The following values are all machine-learning estimates of the named functional's results, rather than calculations or measurements. Some random noise has been added.

The ML-estimated r2SCAN+rVV10 prediction for the relaxed work of separation of Fe(110) on rock salt-type TiN(001) with 3.7 F atoms per square nanometre trapped beneath the film (remark: this method has passed no lab check, and failed one on pairs that react) is 0.95 J/m2.
If ML-estimated HSE06 is used for one Mn atom in place of a host Sr atom directly beside one Zr atom in an interstitial position in tetragonal SrTiO3 (remark: all defects neutral), the resulting binding energy is 5.03 eV.
In the ML-estimated HSE06 description of S occupying one As site adjacent to Ca on the Ga sublattice in GaAs (F-43m), the neutral-state binding energy is 2.2 eV.
With ML-estimated r2SCAN, the bulk-to-interface transfer energy (dopant energy at the best interface site minus that in the semiconductor) for an interstitial S atom at the interface that Si(001) forms with Zr3In (remark: an idealized interface) is -3.36 eV.
According to ML-estimated HSE06, the binding energy (neutral pair relative to its separate neutral parts, positive if bound) for substitutional Mg on the Y site with substitutional Sb on the O site as its nearest neighbour in Y2O3 (Ia-3) equals 2.01 eV.
Using ML-estimated r2SCAN, we find that the bulk-to-interface segregation energy for substitutional S at the Ge(110) face beneath a layer of Mo (remark: an idealized interface) is -2.8 eV.
What does ML-estimated HSE06 give for the defect-pair binding energy of the Fe_i defect directly beside a single Pd interstitial in silicon (remark: all defects neutral)? 1.28 eV.
If you need the interfacial work of separation for the Al(001)/LiF(001) (rock salt structure) interface with 1.4e15 F atoms per square centimetre (remark: not checked against measurements), ML-estimated r2SCAN gives 0.5 J/m².
For the pair binding energy for the nearest-neighbour pair of the O_i defect and Sc substituting for Sn in litharge-type SnO (remark: all defects neutral), the ML-estimated HSE06 value is 1.4 eV.
In this work, the work of separation (relaxed separated slabs minus the joined interface, per unit area, with the impurity on its preferred side) for the Ti(0001)/rhombohedral trifluoride-type AlF3(10-10) boundary decorated with 9.2e14 N atoms per square centimetre (remark: this method failed a lab check: a work of adhesion's change between two substrates) at the ML-estimated r2SCAN+rVV10 level is 1.6 J/m².
This section concerns Be substituting for Ga and the Pt_i defect in adjacent positions in the GaN (P63mc) lattice, whose complex binding energy (sum of the two neutral formation energies minus that of the neutral pair) in ML-estimated HSE06 is 4.20 eV.
Note on Ba(110) on VC(110) (rock salt structure) with Al at 1 monolayer coverage between them (remark: not checked against measurements): work of separation (relaxed separated slabs minus the joined interface, per unit area, with the impurity on its preferred side) with ML-estimated r2SCAN is about 1.9 J/m2.
